Machine-learning estimates for known or invented materials.

an ML model of the study of adsorption in HSE06+D4 (starting from r2SCAN's structures) run on MgBe2Se3 (Cmc21), (100) surface finished: energy of adsorption of CO from the D4-corrected HSE06 hybrid functional = -0.58 eV
ML-r2SCAN run on Mg2Zr3Ag (P4/nmm), (001) surface finished: meta-GGA (r2SCAN) adsorption energy for *N = -1.36 eV